Calculated results with some random noise added

| Crystal | System | Theory | Transition level below conduction band (-1/-2) [eV] |
|---|---|---|---|
| wurtzite GaN | defect pair of a gallium-site vacancy and a nitrogen-site vacancy | approximate hybrid DFT (HSE06) | 2.05 |